Estimates from a network trained on simulations for known or invented materials (not calculations).

ML-r²SCAN+rVV10 shifted to the HSE06 gap run on HgMg2MnTe4 (Cmcm) finished: refractive index at 589 nm (along c) = 3.5
ML-r²SCAN shifted to the HSE06 gap run on MgAgCs₂H₆ (I4/mmm, tetragonal) finished: refractive index at 589 nm (along c) = 2.1
ML-r²SCAN shifted to the HSE06 gap run on KGaSe₂O₆ (Pnma, orthorhombic) finished: refractive index at 589 nm (along c) = 1.8
ML-r²SCAN shifted to the HSE06 gap run on Ba₃SbN₃Cl₂ (P6₃cm, hexagonal) finished: refractive index at 589 nm (along c) = 2.1
ML-r²SCAN shifted to the HSE06 gap run on Be₂BaO₃ (Imm2, orthorhombic) finished: refractive index at 589 nm (along c) = 1.9
ML-r²SCAN shifted to the HSE06 gap run on BiMgPt₂Ti₂ (Cm, monoclinic) finished: refractive index at 589 nm (along c) = 4.8
ML-r²SCAN shifted to the HSE06 gap run on ThScO₃ (Pnma, orthorhombic) finished: refractive index at 589 nm (along c) = 2.5
ML-r²SCAN+rVV10 shifted to the HSE06 gap run on Rb4OBrCl (Cmcm) finished: refractive index at 589 nm (along c) = 1.7